Formula, Symmetry, Case, Functional, Remark, Result
bilayer NbF4, -, -, ML-r²SCAN+rVV10, this method failed a lab check, work of separation 0.428 J/m²
R-3m Sr2NI(0001) on P4/nmm LaOF(101), -, -, ML-r²SCAN+rVV10 with HSE06 band edges, -, valence offset (film less substrate) 0.58 eV
Al2AsP, P3m1, -, ML-DFT-r2SCAN, -, static dielectric constant 10.0
amorphous SiO2–HfO2 dielectric stack incorporating a layer of Mg–Sr–O with cation fractions of 50% Mg and 50% Sr, -, -, ML-DFT-r2SCAN, a learned potential made the glass; this method failed a lab check; the HfO2 is largely crystalline, threshold shift -0.820 V
Pt1 Rh1 Si1 Zr1(122) surface, Pmmn, -, ML-DFT-r2SCAN, -, adsorption energy of O by r2SCAN -1.73 eV
2L-Ru2PdSe6, -, -, ML-r²SCAN+rVV10, this method failed a lab check, work of separation 0.473 J/m²
Mg2Cr3PdPt2Al, Amm2, -, ML-DFT-r2SCAN, -, formation energy -0.49 eV/atom
Pa1 Te4 Tl3, Cmmm, Te_Pa, ML-DFT-HSE06, further charges may be stable, transition level above valence band (0/-1) 0.32 eV
I3 Sb1 Zn3, Pmn2_1, -, ML-r²SCAN+rVV10, -, formation energy -0.45 eV/atom
C12 N5 Na13 O2, P-4, -, ML-DFT-HSE06, -, predicted band gap 3.26 eV
P2_1/m hafnium triselenide (101)/I4/mmm terbium oxytelluride (102) interface, -, -, ML-r²SCAN+rVV10 with HSE06 band edges, 4f levels left out, valence offset (film less substrate) -0.20 eV
Ga1 Mn2 O6 Ta1, R3, "neutral V_O, O-rich", ML-DFT-r2SCAN, -, formation energy 5.38 eV
β-(In0.125Ga0.875)2O3/β-Al2O3 on a (010) β-AlGaO3 substrate, -, -, an ML model of a dielectric-dependent hybrid+SOC, this method failed a lab check, hole barrier from the first layer into the second 0.15 eV
silver(111)/1L α-In2Se3 (tetrahedral indium down) junction, -, -, ML-r²SCAN+rVV10 with HSE06 band edges, this method failed a lab check, electron barrier 0.17 eV
La1 O6 Y3, Cmc2_1, V_Y, ML-DFT-HSE06, further charges may be stable, transition level above valence band (+1/0) 1.04 eV
Mg3 Sc2, I4/mmm, -, ML-r²SCAN+rVV10, -, shear modulus 29.1 GPa